amorphous Ge15Si17S68 by ML-r2SCAN+D3 (remark: a learned potential made the glass) -> formation energy per atom (ΔE_f) -0.44 eV atom⁻¹
amorphous Si22Te78 by ML-r2SCAN+D3 (remark: a learned potential made the glass) -> formation energy per atom (ΔE_f) 0.05 eV atom⁻¹